These calculated values have been blurred a little, so none is exact

{"formula": "monoclinic zirconium dioxide", "case": "complex of a germanium-on-zirconium substitution and a titanium-on-zirconium substitution (Ge_Zr–Ti_Zr)", "xc": "approximate DFT-HSE06", "binding energy (positive if they attract) (Ge_Zr(0) + Ti_Zr(0) → Ge_Zr–Ti_Zr(0)) [eV]": 0.36}
{"formula": "baddeleyite-type hafnia", "case": "complex of an indium-on-hafnium substitution and a lanthanum-on-hafnium substitution (In_Hf–La_Hf)", "xc": "approximate DFT-HSE06", "remark": "the host may rearrange around In_Hf–La_Hf(0)", "transition level above valence band (0/-2) [eV]": 0.95}
{"formula": "sapphire (aluminum oxide)", "case": "complex of a nitrogen-on-oxygen substitution and interstitial hydrogen (N_O–H_i)", "xc": "approximate DFT-HSE06", "binding energy (positive if they attract) (N_O(-1) + H_i(-1) → N_O–H_i(-2)) [eV]": -0.7}
{"formula": "4H-SiC", "sg": "P63mc", "case": "Be on Si's site next to Ge on Si's site", "xc": "approximate DFT-HSE06", "binding energy (positive if they attract) (Be_Si(0) + Ge_Si(0) → Be_Si–Ge_Si(0)) [eV]": 0.06}